Surrogate-model predictions

At the ML-predicted r2SCAN+rVV10 level, P4/mbm Nb3B2(100) on P63/mcm Y5Si3(10-10) shows an interface separation energy of 3.33 J/m^2. At the ML-predicted r2SCAN+rVV10 level, P4/mmm TiAl(001) on P63mc Ru7B3(10-10) shows an interface separation energy of 5.81 J/m^2. At the ML-predicted r2SCAN+rVV10 level, tetragonal Nb5Si3(100) on CaCu5-type YCo5(10-10) shows an interface separation energy of 4.49 J/m^2. At the ML-predicted r2SCAN+rVV10 level, monoclinic HfSe3(001) on fluorite CaF2(110) shows an interface separation energy of 0.31 J/m^2. At the ML-predicted r2SCAN+rVV10 level, Pm-3m Pd3Sn(111) on P63/mmc Ta2GaC(0001) shows an interface separation energy of 4.27 J/m^2. According to ML-predicted r2SCAN+rVV10, c-BN(110) on rhombohedral CsGeI3(11-20) has an interface separation energy of 0.22 J/m^2. According to ML-predicted r2SCAN+rVV10, Pm-3m RbMnF3(100) on P-3m1 CaCd2P2(10-11) has an interface separation energy of 0.78 J/m^2. According to ML-predicted r2SCAN+rVV10, cubic ScS(100) on cubic LuMg(100) has an interface separation energy of 2.23 J/m^2. According to ML-predicted r2SCAN+rVV10, hexagonal LiPd(0001) on tetragonal Ta2B(001) has an interface separation energy of 4.26 J/m^2. At the ML-predicted r2SCAN+rVV10 level, cubic Cu3Au(100) on 1T'-MoTe2(001) shows an interface separation energy of 1.35 J/m^2. According to ML-predicted r2SCAN+rVV10, Fd-3m YIr2(111) on Fd-3m Si(100) (remark: this method failed a lab check: work of separation) has an interface separation energy of 3.98 J/m^2. According to ML-predicted r2SCAN+rVV10, cubic LaSn3(111) on hexagonal WS2(0001) (remark: this method failed a lab check: work of separation) has an interface separation energy of 0.48 J/m^2. At the ML-predicted r2SCAN+rVV10 level, I-42m Cu2CdSnS4(001) on Pm-3m BaSnO3(100) shows an interface separation energy of 0.79 J/m^2. According to ML-predicted r2SCAN+rVV10, cubic Mo3Si(100) on marcasite-type CuSe2(001) has an interface separation energy of 3.2 J/m^2. According to ML-predicted r2SCAN+rVV10, Cu3Au-type PaIr3(100) on orthorhombic Pd3B(001) has an interface separation energy of 3.63 J/m^2. At the ML-predicted r2SCAN+rVV10 level, D03 LaMg3(100) on tetragonal TiAlN2(110) [rock salt (100)] shows an interface separation energy of 1.02 J/m^2. At the ML-predicted r2SCAN+rVV10 level, cubic LuPd(110) on bcc Na(110) shows an interface separation energy of 0.99 J/m^2. At the ML-predicted r2SCAN+rVV10 level, cubic TaC(100) on tetragonal Ba3SiO5(001) (remark: this method failed a lab check: work of separation) shows an interface separation energy of 1.25 J/m^2. At the ML-predicted r2SCAN+rVV10 level, monoclinic MoO2(010) on cubic KMgF3(100) (remark: this method failed a lab check: work of separation) shows an interface separation energy of 0.44 J/m^2. At the ML-predicted r2SCAN+rVV10 level, Pnma Ni2Si(001) on P3121 AlPO4(10-10) (remark: this method failed a lab check: work of separation) shows an interface separation energy of 0.83 J/m^2. According to ML-predicted r2SCAN+rVV10, tetragonal CoSn2(101) on tetragonal Zr2Si(101) has an interface separation energy of 2.57 J/m^2. According to ML-predicted r2SCAN+rVV10, orthorhombic CaNb2O4(010) on cubic BaSnO3(110) has an interface separation energy of 1.98 J/m^2. At the ML-predicted r2SCAN+rVV10 level, orthorhombic TaVO5(100) on orthorhombic Cs2Se3(110) shows an interface separation energy of 0.35 J/m^2. According to ML-predicted r2SCAN+rVV10, tetragonal Ni3P(100) on cubic LiBr(100) (remark: this method failed a lab check: work of separation) has an interface separation energy of 0.65 J/m^2.